Estimates from a network trained on simulations for materials that may not exist (not calculations)

Sr$_{2}$SO$_{3}$C (Pnma), O vacancy, optimal growth conditions for forming the defect by ML-r²SCAN with HSE06 band edges (remark: further charges may be stable) -> defect formation energy at mid-gap 1.60 eV
Ca$_{3}$Au$_{2}$In$_{3}$ (C2/m) by ML-r²SCAN -> compression modulus 49.0 GPa